Approximate values: calculated results with some random noise added.

Evaluating the segregation energy (from the interior of In0.5Ga0.5P) for N in place of P at the interface of In0.5Al0.5P on In0.5Ga0.5P(001) (1.55×10¹⁴ per cm²) with approximate hybrid DFT (HSE06) gives -0.57 eV.
Property: segregation energy (from the interior of GaN); system: B incorporated on Ga or In sites at the In0.25Ga0.75N/GaN(0001) heterojunction interface (sheet concentration of 0.71×10¹⁴ atoms/cm²); approximate DFT (r2SCAN) value: -0.39 eV.
The approximate DFT (r2SCAN) number for the segregation energy (from the interior of GaN) of In0.25Ga0.75N on (0001) GaN with As substitution for N at the interface (sheet concentration of 0.71×10¹⁴ atoms/cm²) is about -0.5 eV.
Turning to bismuth substituted for germanium or silicon at the interface of Si0.5Ge0.5 grown on Si(110) (sheet concentration of 1.19×10¹⁴ atoms/cm²) (remark: the alloy is an ordered stand-in), the approximate DFT (r2SCAN) segregation energy (from the interior of Si0.5Ge0.5) amounts to about -0.04 eV.
For Sc_Al, Sc_Ga or Sc_In at the In0.5Al0.5P/In0.5Ga0.5P(001) interface (sheet concentration of 1.55×10¹⁴ atoms/cm²), the segregation energy (from the interior of In0.5Ga0.5P) at the approximate hybrid DFT (HSE06) level of theory is 0.01 eV.
The segregation energy (from the interior of Ge) for In_Ge at the GaAs/Ge(001) heterointerface (sheet concentration of 1.55×10¹⁴ atoms/cm²), according to approximate DFT (r2SCAN), is about -0.68 eV.
The approximate DFT (r2SCAN) result for the segregation energy (from the interior of Si0.5Ge0.5) of Cu as an interstitial at the interface of Si0.5Ge0.5 on Si(110) (1.19×10¹⁴ per cm²) (remark: the alloy is an ordered stand-in) is -0.2 eV.
[approximate hybrid DFT (HSE06)] The segregation energy (from the interior of Si) for the Ge/Si(001) heterostructure with an interfacial Ge or Si atom replaced by Be (sheet concentration of 1.69×10¹⁴ atoms/cm²) is -1.1 eV.
According to approximate DFT (r2SCAN), the segregation energy (from the interior of Si0.5Ge0.5) for Mg in place of Ge or Si at the interface of Si0.5Ge0.5 on Si(110) (1.19×10¹⁴ per cm²) (remark: another sort of site lies lower; the alloy is an ordered stand-in) equals 0.02 eV.
[approximate hybrid DFT (HSE06)] The segregation energy (from the interior of Si0.25Ge0.75) for Ge on (001)-oriented Si0.25Ge0.75 with In occupying Ge or Si lattice sites at the interface (sheet concentration of 1.59×10¹⁴ atoms/cm²) (remark: the alloy is an ordered stand-in) is -0.13 eV.
Modelling Sn_Al, Sn_Ga or Sn_In at the In0.5Al0.5As/In0.5Ga0.5As(001) interface (sheet concentration of 0.72×10¹⁴ atoms/cm²) with approximate DFT (r2SCAN), one finds that the segregation energy (from the interior of In0.5Ga0.5As) is about 0.1 eV.
The approximate DFT (r2SCAN) number for the segregation energy (from the interior of Si0.25Ge0.75) of Ge on (001)-oriented Si0.25Ge0.75 with Sn occupying Ge or Si lattice sites at the interface (sheet concentration of 1.59×10¹⁴ atoms/cm²) (remark: the alloy is an ordered stand-in) is about 0.00 eV.
